Estimated by a model fitted to DFT

Q: What does ML-estimated r2SCAN+rVV10 give for Pt₂Ge₃ (100) on top of Ti₂GaC (0001)?
A: The work of separation (WoS) is 4.19 J m-2.

Task: estimate the ML-estimated r2SCAN+rVV10 result for Pm-3m SrTiO3(100) on P-6m2 GaSe(0001).
Answer: work of separation (WoS) 0.35 J m-2

Q: What does ML-estimated r2SCAN+rVV10 give for Pb(111) on Si3N4(0001) (β-silicon nitride structure) (remark: this method failed its lab check)?
A: The interfacial cleavage energy is 0.7 J m-2.

Task: estimate the ML-estimated r2SCAN+rVV10 result for Nb₄AlC₃ (0001) on top of SrF₂ (111) (remark: this method failed a lab check: work of separation).
Answer: work of separation (WoS) 0.53 J m-2

Q: What does ML-estimated r2SCAN+rVV10 give for Y (0001) on BN (0001) (layered boron nitride type) (remark: this method failed its lab check)?
A: The interfacial cleavage energy is 0.37 J m-2.

Task: estimate the ML-estimated r2SCAN+rVV10 result for Pnma IrSi(011) on Cmcm SrSn(010).
Answer: work of separation (WoS) 1.52 J m-2

Task: estimate the ML-estimated r2SCAN+rVV10 result for Sn (101) on top of Pt₂Si (100).
Answer: work of separation (WoS) 2.05 J m-2

Q: What does ML-estimated r2SCAN+rVV10 give for Nb (100) on top of Cd₂GeAs₄ (001) (remark: this method failed a lab check: work of separation)?
A: The work of separation (WoS) is 3.03 J m-2.

Q: What does ML-estimated r2SCAN+rVV10 give for P4/mmm CoPt(001) on P63/mmc ScTe(10-13)?
A: The work of separation (WoS) is 3.16 J m-2.

Task: estimate the ML-estimated r2SCAN+rVV10 result for YRh₂ (110) on top of RbCaF₃ (110) (remark: this method failed a lab check: work of separation).
Answer: work of separation (WoS) 1.31 J m-2

Task: estimate the ML-estimated r2SCAN+rVV10 result for CaSe (100) on top of Hg₃S₂Cl₂ (100).
Answer: work of separation (WoS) 0.66 J m-2

Q: What does ML-estimated r2SCAN+rVV10 give for Pmmn Cu3Ge(100) on P21/m HfTe3(001)?
A: The work of separation (WoS) is 0.82 J m-2.